Values estimated by a neural network (not simulated directly)

Calculations on bismuth cobaltite (space group Pnma) with ML-r2SCAN shifted to the HSE06 gap + spin-orbit coupling yield a theoretical maximum power conversion efficiency of a 0.5 μm thick solar cell from direct absorption of 23.4 %.
With ML-r2SCAN+rVV10 shifted to the HSE06 gap, we obtain for Na2MgCaBr6 (space group R3) a theoretical maximum power conversion efficiency of a 0.5 μm thick solar cell from direct absorption of 0.0 %.
Calculations on Ti<sub>3</sub>VSb<sub>2</sub>(PO<sub>4</sub>)<sub>6</sub> (space group R3) with ML-r2SCAN+U shifted to the HSE06 gap yield a theoretical maximum power conversion efficiency of a 0.5 μm thick solar cell from direct absorption of 22.0 %.
With ML-r2SCAN+rVV10 shifted to the HSE06 gap, we obtain for Li<sub>5</sub>KBi<sub>2</sub> (space group P-6m2) a theoretical maximum power conversion efficiency of a 0.5 μm thick solar cell from direct absorption of 12.6 %.
With ML-r2SCAN shifted to the HSE06 gap, we obtain for Ca<sub>3</sub>SiAsRhO<sub>9</sub> (space group P-4m2) a theoretical maximum power conversion efficiency of a 0.5 μm thick solar cell from direct absorption of 0.5 %.
With ML-r2SCAN shifted to the HSE06 gap, we obtain for Ba<sub>3</sub>GeSe<sub>5</sub> (space group I4/mcm) a theoretical maximum power conversion efficiency of a 0.5 μm thick solar cell from direct absorption of 14.2 %.
Calculations on Zr<sub>3</sub>Ag<sub>3</sub>Sb<sub>2</sub>Au<sub>5</sub>Se<sub>9</sub>S<sub>4</sub> (space group Cmcm) with ML-r2SCAN shifted to the HSE06 gap yield a theoretical maximum power conversion efficiency of a 0.5 μm thick solar cell from direct absorption of 23.2 %.
Calculations on Tl<sub>3</sub>Ce<sub>2</sub>BiSe<sub>6</sub> (space group C2/m) with ML-r2SCAN+rVV10 shifted to the HSE06 gap yield a theoretical maximum power conversion efficiency of a 0.5 μm thick solar cell from direct absorption of 12.1 %.
With ML-r2SCAN shifted to the HSE06 gap, we obtain for RbP3O8 (space group P21/m) a theoretical maximum power conversion efficiency of a 0.5 μm thick solar cell from direct absorption of 0.0 %.
Calculations on Cs<sub>3</sub>LaO<sub>3</sub> (space group P31m) with ML-r2SCAN shifted to the HSE06 gap yield a theoretical maximum power conversion efficiency of a 0.5 μm thick solar cell from direct absorption of 0.8 %.
With ML-r2SCAN+rVV10 shifted to the HSE06 gap, we obtain for Zn3AsIBr2 (space group #6) a theoretical maximum power conversion efficiency of a 0.5 μm thick solar cell from direct absorption of 10.5 %.
Calculations on Ra3SrSn2O6 (space group P-3m1) with ML-r2SCAN shifted to the HSE06 gap yield a theoretical maximum power conversion efficiency of a 0.5 μm thick solar cell from direct absorption of 3.7 %.